Surrogate-model predictions

Within estimated DFT-HSE06, Bi migration by the vacancy mechanism in C (Fd-3m) (diamond-cubic, on C's site, paired with a vacancy of C, charge 0) is found to have a migration barrier of 10.94 eV.

F on O's site next to In on O's site in bixbyite In2O3 (Ia-3) was studied in ML-DFT-HSE06 (remark: shallow levels aren't counted), where its (+/0) level relative to the valence band maximum equals 1.87 eV.

A pair made of interstitial F and interstitial K in zinc-blende Si$_{0.5}$Ge$_{0.5}$ (an ordered alloy) was studied in surrogate DFT-HSE06 (remark: shallow levels aren't counted), where its (2+/0) level relative to the valence band maximum equals 0.07 eV.

Within ML-DFT-HSE06, a pair made of a Ge-on-Zr substitution and interstitial Be in monoclinic ZrO$_2$ (P2$_1$/c) (remark: shallow levels aren't counted) is found to have a (0/2-) level relative to the valence band maximum of 4.82 eV.